Approximate values from a learned model for possibly hypothetical materials (not simulated directly)

Hf2Ga3 deposited on F-terminated diamond (111) / ML-r²SCAN / interfacial energy -3.86 J/m²
HfMo2 deposited on AlGaN2 (000-1) / ML-r²SCAN / interfacial energy -0.52 J/m²
Y5Ge3 deposited on H-terminated diamond (111) / ML-r²SCAN / interfacial energy 0.10 J/m²
Hf5Si3 deposited on Si (111), with interfacial Cl / ML-r²SCAN / interfacial energy 0.62 J/m²